Machine-learning estimates, not calculations

According to ML-r2SCAN+rVV10, a TmMg(110) [Pm-3m]/Nb3Sn(110) [Pm-3n] junction has an ideal work of separation of 3.11 J m-2.
At the ML-r2SCAN+rVV10 level, a Si3N4(10-10) [P63/m]/RuGe(110) [P213] junction shows an ideal work of separation of 1.93 J m-2.
At the ML-r2SCAN+rVV10 level, P63mc ZnO(10-10) on P21/m V2O5(001) shows an ideal work of separation of 0.38 J m-2.
At the ML-r2SCAN+rVV10 level, a Co(100) [Fm-3m]/Ba2PbO4(001) [I4/mmm] junction (remark: this method failed a lab check: work of separation) shows an ideal work of separation of 1.78 J m-2.
According to ML-r2SCAN+rVV10, a WC(10-10) [P-6m2]/Pt2Si(100) [I4/mmm] junction has an ideal work of separation of 3.45 J m-2.
According to ML-r2SCAN+rVV10, a SiTe2(0001) [P-3m1]/YF3(101) [Pnma] junction (remark: this method failed a lab check: work of separation) has an ideal work of separation of 0.24 J m-2.
At the ML-r2SCAN+rVV10 level, a SrZrO3(100) [Pm-3m]/CdGeAs2(100) [I-42d] junction shows an ideal work of separation of 1.19 J m-2.
At the ML-r2SCAN+rVV10 level, a Sn2S3(001) [Pnma]/CuPN2(100) [I-42d] junction shows an ideal work of separation of 1.03 J m-2.
At the ML-r2SCAN+rVV10 level, Fm-3m ZrB12(110) on P63/mcm Ti5Si3(10-10) shows an ideal work of separation of 5.26 J m-2.
At the ML-r2SCAN+rVV10 level, a BiOF(001) [P4/nmm]/GeS(100) [Pnma] junction shows an ideal work of separation of 0.31 J m-2.
At the ML-r2SCAN+rVV10 level, a TiRu(100) [Pm-3m]/Nb2Se3(10-1) [P21/m] junction shows an ideal work of separation of 2.49 J m-2.
At the ML-r2SCAN+rVV10 level, a Sr3BiN(110) [Pm-3m]/LiO(11-20) [P63/mmc] junction shows an ideal work of separation of 1.56 J m-2.
According to ML-r2SCAN+rVV10, Rh(111) on AlN(10−10) (wurtzite structure) (remark: this method failed its lab check) has an ideal work of separation of 2.85 J m-2.
According to ML-r2SCAN+rVV10, a CuTe(001) [Pmmn]/Co2MnGa(100) [Fm-3m] junction has an ideal work of separation of 1.59 J m-2.
According to ML-r2SCAN+rVV10, a Mg2SiO4(100) [Pnma]/BeO(11-20) [P63mc] junction has an ideal work of separation of 0.93 J m-2.
According to ML-r2SCAN+rVV10, a Mo(110) coating on CaTiO3(100) (remark: this method failed a lab check: a work of adhesion's change between two substrates) has an ideal work of separation of 1.96 J m-2.